Predictions of a model fitted to DFT for possibly hypothetical materials (not calculations)

ML-r²SCAN+U gives Mg2Ni2Bi2MoO12 (space group P-421m) a hole eff. mass of 6.3 m_0.
ML-r²SCAN+rVV10 with HSE06 band edges predicts that rhombohedral PdCoO2(0001) on top of tetragonal Y2Ge2O7(001) (remark: this method failed a lab check) has an n-type SBH of 1.75 eV.
ML-r²SCAN gives intermetallic Zr4NiIr (space group I422) a G of 22.3 GPa.
ML-HSE predicts that MgCr2O7 (space group Pa-3) has an ion-clamped dielectric constant of 2.98.
ML-r²SCAN predicts that intermetallic Ti4Nb2In3 (space group C2/m) has a bulk elastic modulus of 115 GPa.
ML-r²SCAN gives a (100) slab of Ra2PO2N2H (space group Cmc21) a surface energy γ of 0.51 J/m^2.
ML-HSE gives O vacancy in YIn3O6 (space group P21/m) (remark: further charges may be stable) a (+1/0) CTL above the VBM of 2.87 eV.
ML-HSE gives Sn on Ga's site in BaGa2Si2O8 (space group C2/c) (remark: further charges may be stable) a (+1/0) CTL above the VBM of 4.30 eV.